ML estimates for known or invented materials (not simulated directly).

[ML-r2SCAN] Sr2NiRuAl6 (Pm): unscreened plasma energy (minimum over polarisation directions) = 2.44 eV
[ML-r2SCAN+U] CaSr₂SbO₆ (C2/m): Debye temperature θ_D = 404 K